# Surrogate-model predictions for possibly hypothetical materials

P4/nmm BiOBr(001) on I4/mmm Ca4P2O(001) was studied in ML-r2SCAN+rVV10, where its smallest cross-interface atomic separation equals 3.05 Å.

Within ML-r2SCAN+rVV10, Ge2Sb2Te5(0001) on CaSc2O4(100), fit 3 is found to have a smallest cross-interface atomic separation of 3.09 Å.

Within ML-r2SCAN+rVV10, cubic CdSe(110) on TiN(100) is found to have a smallest cross-interface atomic separation of 2.67 Å.

ZrS(001) on NbIr(110) was studied in ML-r2SCAN+rVV10, where its smallest cross-interface atomic separation equals 2.42 Å.

ZrRh3(100) on Bi2S3(100) was studied in ML-r2SCAN+rVV10, where its smallest cross-interface atomic separation equals 2.26 Å.

Ag(111) on RuSi(110) was studied in ML-r2SCAN+rVV10, where its smallest cross-interface atomic separation equals 2.52 Å.

I4/mmm In(110) on I4/mmm SnF4(001), fit 2 was studied in ML-r2SCAN+rVV10, where its smallest cross-interface atomic separation equals 2.40 Å.

ScPd3(111) on cubic TaN(100) was studied in ML-r2SCAN+rVV10, where its smallest cross-interface atomic separation equals 2.30 Å.

Pd3Sn(100) on Ba3GeO(010) was studied in ML-r2SCAN+rVV10, where its smallest cross-interface atomic separation equals 2.19 Å.

Within ML-r2SCAN+rVV10, Fm-3m Al(111) on C2221 Y3TaO7(110) is found to have a smallest cross-interface atomic separation of 1.83 Å.

Within ML-r2SCAN+rVV10, I4/mmm WSi2(110) on C2/m As2Te3(201) is found to have a smallest cross-interface atomic separation of 2.45 Å.

Pd3Sn(111) on RbNdS2(10-14) was studied in ML-r2SCAN+rVV10, where its smallest cross-interface atomic separation equals 2.44 Å.

TaAs(001) on AlGaAs2(100) [zincblende (110)] was studied in ML-r2SCAN+rVV10, where its smallest cross-interface atomic separation equals 2.54 Å.

SiO2(001) (I-42d) on RuAl(100) was studied in ML-r2SCAN+rVV10, where its smallest cross-interface atomic separation equals 1.90 Å.

Ba2MgWO6(110) on AgGaSe2(110) was studied in ML-r2SCAN+rVV10, where its smallest cross-interface atomic separation equals 1.87 Å.

Within ML-r2SCAN+rVV10, ScPt3(100) on HoAuSn(100) is found to have a smallest cross-interface atomic separation of 2.63 Å.

P42/mnm GeO2(100) on R-3m PtCoO2(0001) was studied in ML-r2SCAN+rVV10, where its smallest cross-interface atomic separation equals 2.04 Å.

BaSnF6(01-12) on CuGaSe2(110) was studied in ML-r2SCAN+rVV10, where its smallest cross-interface atomic separation equals 2.00 Å.

Within ML-r2SCAN+rVV10, Cr(110) on TaO2(110) is found to have a smallest cross-interface atomic separation of 1.98 Å.

Within ML-r2SCAN+rVV10, HoMg(100) on rhombohedral Al2O3(0001) is found to have a smallest cross-interface atomic separation of 2.34 Å.

YMg(110) on Li3N(10-10) was studied in ML-r2SCAN+rVV10, where its smallest cross-interface atomic separation equals 2.22 Å.

SnSe2(0001) on InSe(0001) (P63/mmc) was studied in ML-r2SCAN+rVV10, where its smallest cross-interface atomic separation equals 3.62 Å.

Within ML-r2SCAN+rVV10, MgTe(10-10) on Ga2AsP(112) [zincblende (110)], fit 2 is found to have a smallest cross-interface atomic separation of 2.55 Å.

CuS2(100) on Cu3NbSe4(110) was studied in ML-r2SCAN+rVV10, where its smallest cross-interface atomic separation equals 2.19 Å.